Estimates, from a fitted model

For each compound: ML-estimated band gap energy [eV]; ML-estimated hardness [GPa]; ML-estimated compression modulus [GPa]; ML-estimated room-temperature thermal conductivity [W/(m K)]; ML-estimated ion-clamped dielectric constant
Ca7Pr2Al6B2O22 = 6.14 7.3 106 1.95 2.86
titanium vanadium oxide (Ti0.985V0.015O2) = 3.18 8.2 210 7.2 6.2
NaGa4AsS8 = 2.94 2.79 32.6 1.18 5.2
NaZn2AlTe4 = 2.28 1.60 33.3 1.29 6.5
strontium barium oxide (Sr0.7Ba0.3O) = 4.87 4.51 86 2.77 3.59
Gd3SbSe3 = 0.93 2.83 57 1.38 9.7
praseodymium yttrium selenide (Pr0.38Y1.62Se3) = 1.59 2.75 66 1.16 7.5
cesium potassium silver chloride (CsK0.63Ag0.27Cl3) = 1.84 0.87 14.6 0.61 3.36